Learned estimates of DFT results

Calculations on amorphous Co57Ta43 oxide with ML-r2SCAN+rVV10 (remark: a learned potential made the glass) yield a ΔEf of -2.5 eV/atom. With ML-r2SCAN+rVV10, we obtain for amorphous Si36Ga7Te57 (remark: a learned potential made the glass) a ΔEf of 0.0 eV/atom. Calculations on non-crystalline La₂O₃–HfO₂–SiO₂–Y₂O₃ (26.6 mol% La₂O₃, 36.4 mol% HfO₂, 33.8 mol% SiO₂, 3.2 mol% Y₂O₃) with ML-r2SCAN+rVV10 (remark: a learned potential made the glass) yield a ΔEf of -3.6 eV/atom. Calculations on non-crystalline Si₀.₅₆Ca₀.₃₄B₀.₁O₁.₃₂N₀.₂ with ML-r2SCAN+rVV10 (remark: a learned potential made the glass) yield a ΔEf of -2.8 eV/atom. Calculations on non-crystalline Si₂₂Sb₅C₃₆Te₃₇ (at.%) with ML-r2SCAN+rVV10 (remark: a learned potential made the glass) yield a ΔEf of 0.0 eV/atom. With ML-r2SCAN+rVV10, we obtain for amorphous Ti71Si13Pb9Hf7 oxide (remark: a learned potential made the glass) a ΔEf of -3.2 eV/atom. Calculations on a-Ni₅₆W₂₅Zr₁₃P₆ (at.%) with ML-r2SCAN (remark: a learned potential made the glass) yield a ΔEf of -0.1 eV/atom. With ML-r2SCAN+rVV10, we obtain for non-crystalline HfO₂–Al₂O₃–SrO (67.9 mol% HfO₂, 25.8 mol% Al₂O₃, 6.3 mol% SrO) (remark: a learned potential made the glass) a ΔEf of -3.5 eV/atom. Calculations on amorphous Ge28Si8Se46Te18 with ML-r2SCAN+rVV10 (remark: a learned potential made the glass) yield a ΔEf of -0.2 eV/atom. Calculations on non-crystalline Bi₂O₃–P₂O₅–ZnO (55.9 mol% Bi₂O₃, 24.3 mol% P₂O₅, 19.8 mol% ZnO) with ML-r2SCAN+rVV10 (remark: a learned potential made the glass) yield a ΔEf of -1.8 eV/atom. Calculations on non-crystalline Al₂O₃–ZrO₂–Nb₂O₅ (52.3 mol% Al₂O₃, 43.8 mol% ZrO₂, 3.9 mol% Nb₂O₅) with ML-r2SCAN+rVV10 (remark: a learned potential made the glass) yield a ΔEf of -3.3 eV/atom. With ML-r2SCAN, we obtain for amorphous W54Co46 (remark: a learned potential made the glass) a ΔEf of 0.3 eV/atom. Calculations on a-Zr₈₄Mg₁₂Si₄ (at.%) with ML-r2SCAN (remark: a learned potential made the glass) yield a ΔEf of 0.1 eV/atom. With ML-r2SCAN+rVV10, we obtain for non-crystalline Al₂O₃–SiO₂–SrO (36.1 mol% Al₂O₃, 32.7 mol% SiO₂, 31.3 mol% SrO) (remark: a learned potential made the glass) a ΔEf of -3.2 eV/atom. Calculations on non-crystalline GeO₂–Sc₂O₃ (96.9 mol% GeO₂, 3.1 mol% Sc₂O₃) with ML-r2SCAN+rVV10 (remark: a learned potential made the glass) yield a ΔEf of -1.8 eV/atom. Calculations on non-crystalline HfO₂–TiO₂ (84 mol% HfO₂, 16 mol% TiO₂) with ML-r2SCAN+rVV10 (remark: a learned potential made the glass) yield a ΔEf of -3.7 eV/atom. Calculations on amorphous Hf73Sr16Si11 oxide with ML-r2SCAN+rVV10 (remark: a learned potential made the glass) yield a ΔEf of -3.6 eV/atom. Calculations on amorphous Co62P20B18 with ML-r2SCAN (remark: a learned potential made the glass) yield a ΔEf of -0.1 eV/atom. With ML-r2SCAN+rVV10, we obtain for non-crystalline Hf₀.₇₂Sc₀.₁₅Na₀.₁₃O₀.₆₉N₀.₆₉ (remark: a learned potential made the glass) a ΔEf of -2.6 eV/atom. Calculations on a-Ti₆₁Ca₁₄B₁₃P₁₂ (at.%) with ML-r2SCAN (remark: a learned potential made the glass) yield a ΔEf of -0.3 eV/atom. Calculations on non-crystalline GeO₁.₂₆N₀.₄₉ with ML-r2SCAN+rVV10 (remark: a learned potential made the glass) yield a ΔEf of -1.3 eV/atom. Calculations on non-crystalline Ga₂O₃–K₂O–MgO (51.3 mol% Ga₂O₃, 25.7 mol% K₂O, 23 mol% MgO) with ML-r2SCAN+rVV10 (remark: a learned potential made the glass) yield a ΔEf of -2.1 eV/atom. Calculations on non-crystalline Ni₅₀Ta₁₈N₁₀O₂₂ (at.%, ρ = 2.376 g/cm³) with ML-r2SCAN+rVV10 (remark: a learned potential made the glass) yield a ΔEf of -0.8 eV/atom. With ML-r2SCAN+rVV10, we obtain for non-crystalline Si₅₀C₃₆B₁₄ (ρ = 2.629 g/cm³) (remark: a learned potential made the glass) a ΔEf of 0.2 eV/atom. With ML-r2SCAN+rVV10, we obtain for non-crystalline Si₀.₆₃Al₀.₃₁B₀.₀₆O₀.₉₆N₀.₅₇ (remark: a learned potential made the glass) a ΔEf of -2.2 eV/atom. With ML-r2SCAN+rVV10, we obtain for amorphous Si27Te33S40 (remark: a learned potential made the glass) a ΔEf of -0.4 eV/atom. Calculations on non-crystalline SiO₂–BaO–K₂O (67 mol% SiO₂, 23.1 mol% BaO, 9.9 mol% K₂O) with ML-r2SCAN+rVV10 (remark: a learned potential made the glass) yield a ΔEf of -3.0 eV/atom. With ML-r2SCAN+rVV10, we obtain for non-crystalline P₂O₅–BaO (47.1 mol% P₂O₅, 52.9 mol% BaO) (remark: a learned potential made the glass) a ΔEf of -2.7 eV/atom. Calculations on amorphous In35Cu30Sn23Ag12 oxide with ML-r2SCAN+rVV10 (remark: a learned potential made the glass) yield a ΔEf of -1.5 eV/atom. With ML-r2SCAN+rVV10, we obtain for non-crystalline Al₂O₃–HfO₂–Y₂O₃ (41.1 mol% Al₂O₃, 45 mol% HfO₂, 14 mol% Y₂O₃) (remark: a learned potential made the glass) a ΔEf of -3.5 eV/atom. With ML-r2SCAN+rVV10, we obtain for a-Ga₅₀Ag₁₈Si₃₂ (at.%) (remark: a learned potential made the glass) a ΔEf of 0.2 eV/atom. With ML-r2SCAN+rVV10, we obtain for amorphous Sb61P23Li16 oxide (remark: a learned potential made the glass) a ΔEf of -1.8 eV/atom.